Machine-learning estimates, not calculations

We ran surrogate HSE06 on Li on Cd's site next to Se on Te's site in zinc-blende CdTe (F-43m) and found that its association energy for Li_Cd (q = -1) + Se_Te (q = 0) -> (Li_Cd–Se_Te) (q = -1) (positive = bound) is 0.16 eV.
We ran surrogate HSE06 on B on Si's site next to interstitial Na in beta-Si3N4 (P63/m) and found that its association energy for B_Si (q = -1) + Naᵢ (q = -1) -> (B_Si–Naᵢ) (q = -2) (positive = bound) is -0.03 eV.
When the Cl interstitial paired with N on the C site (Clᵢ–N_C) in 4H-silicon carbide (P6₃mc, #186) is calculated with surrogate HSE06, the association energy for EF = Ev + Eg/2 (positive = bound) is -0.26 eV.
When Sc on the Hf site paired with Cd on the Si site (Sc_Hf–Cd_Si) in hafnium silicate (HfSiO₄) (I4₁/amd, #141) is calculated with ML-estimated HSE06, the association energy for Cd_Si (q = -2) + Sc_Hf (q = -1) -> (Cd_Si–Sc_Hf) (q = -3) (positive = bound) is -0.65 eV.
We ran estimated HSE06 on the N interstitial paired with Ca on the Ga site (Nᵢ–Ca_Ga) in β-gallium oxide and found that its association energy for neutral defects (positive = bound) is 2.34 eV.
When La on the Hf site paired with Ga on the Hf site (La_Hf–Ga_Hf) in HZO (HfZrO₄) (Pc, #7) (ordered mixed crystal) is calculated with ML-predicted HSE06, the association energy for Ga_Hf (q = +1) + La_Hf (q = +1) -> (Ga_Hf–La_Hf) (q = +2) (positive = bound) is 1.06 eV.
When Al on Ge's site next to a vacancy of Si in zinc-blende SiGe (F-43m) (an ordered alloy) is calculated with ML-predicted HSE06, the association energy for neutral defects (positive = bound) is 1.14 eV.
When the Na interstitial paired with Fe on the Ti site (Naᵢ–Fe_Ti) in anatase titanium dioxide (I4₁/amd, #141) is calculated with ML-predicted HSE06, the association energy for Fe_Ti (q = -2) + Naᵢ (q = +1) -> (Fe_Ti–Naᵢ) (q = -1) (positive = bound) is 0.42 eV.
When Ge on the Al site paired with Cl on the O site (Ge_Al–Cl_O) in corundum (alumina) is calculated with estimated HSE06, the association energy for p-type limit, EF = Ev (positive = bound) is -0.36 eV.
We ran surrogate HSE06 on the H interstitial paired with a Mn substitutional (Hᵢ–Mn_Si) in diamond cubic silicon (Fd-3m, #227) and found that its association energy for neutral defects (positive = bound) is 1.43 eV.
When the Cl interstitial paired with Hf on the Al site (Clᵢ–Hf_Al) in wurtzite aluminum nitride (P6₃mc, #186) is calculated with surrogate HSE06, the association energy for Hf_Al (q = +1) + Clᵢ (q = +1) -> (Hf_Al–Clᵢ) (q = +2) (positive = bound) is -0.21 eV.
When the N interstitial paired with a K substitutional (Nᵢ–K_C) in cubic diamond (carbon) is calculated with ML-estimated HSE06, the association energy for K_C (q = -2) + Nᵢ (q = 0) -> (K_C–Nᵢ) (q = -2) (positive = bound) is 3.68 eV.
When a Zn vacancy paired with Ca on the Zn site (V_Zn–Ca_Zn) in IGZO (InGaZnO₄) (P2/m, #10) (ordered mixed crystal) is calculated with surrogate HSE06, the association energy for Ca_Zn (q = 0) + V_Zn (q = +1) -> (Ca_Zn–V_Zn) (q = +1) (positive = bound) is 0.4 eV.
When Li on the La site paired with Fe on the Al site (Li_La–Fe_Al) in rhombohedral lanthanum aluminate is calculated with estimated HSE06, the association energy for Fe_Al (q = +1) + Li_La (q = -2) -> (Fe_Al–Li_La) (q = -1) (positive = bound) is 0.66 eV.
When the Fe interstitial paired with In on the Hf site (Feᵢ–In_Hf) in monoclinic hafnium oxide is calculated with ML-HSE06, the association energy for In_Hf (q = -1) + Feᵢ (q = +4) -> (In_Hf–Feᵢ) (q = +3) (positive = bound) is 1.42 eV.
When Cu on Mo's site next to a vacancy of S in 2H-MoS2 (P63/mmc) is calculated with ML-HSE06, the association energy for neutral defects (positive = bound) is 1.42 eV.
We ran ML-estimated HSE06 on the C interstitial paired with C on the Zn site (Cᵢ–C_Zn) in wurtzite zinc oxide and found that its association energy for C_Zn (q = +2) + Cᵢ (q = +2) -> (C_Zn–Cᵢ) (q = +4) (positive = bound) is 0.41 eV.
When the Li interstitial paired with F on the P site (Liᵢ–F_P) in 3C-gallium phosphide is calculated with estimated HSE06, the association energy for neutral defects (positive = bound) is 1.28 eV.
When a F interstitial paired with C on the F site (Fᵢ–C_F) in α-calcium fluoride is calculated with ML-HSE06, the association energy for neutral defects (positive = bound) is 5.21 eV.
We ran ML-predicted HSE06 on Ca on Zn's site next to Te on S's site in zinc-blende ZnS (F-43m) and found that its association energy for Ca_Zn (q = 0) + Te_S (q = +1) -> (Ca_Zn–Te_S) (q = +1) (positive = bound) is 0.15 eV.
We ran surrogate HSE06 on Sb on the Ga site paired with Cd on the Ga site (Sb_Ga–Cd_Ga) in wurtzite gallium nitride and found that its association energy for Cd_Ga (q = -1) + Sb_Ga (q = +2) -> (Cd_Ga–Sb_Ga) (q = +1) (positive = bound) is 0.92 eV.
When the Fe interstitial paired with Y on the W site (Feᵢ–Y_W) in 2H-tungsten disulfide (P6₃/mmc, #194) is calculated with surrogate HSE06, the association energy for neutral defects (positive = bound) is 2.64 eV.
We ran estimated HSE06 on Y on the Si site paired with F on the O site (Y_Si–F_O) in alpha-quartz silica (P3₂21, #154) and found that its association energy for F_O (q = -1) + Y_Si (q = -1) -> (F_O–Y_Si) (q = -2) (positive = bound) is 0.12 eV.
We ran ML-estimated HSE06 on P on the O site paired with Ga on the Ti site (P_O–Ga_Ti) in tetragonal strontium titanate (I4/mcm, #140) and found that its association energy for neutral defects (positive = bound) is 2.39 eV.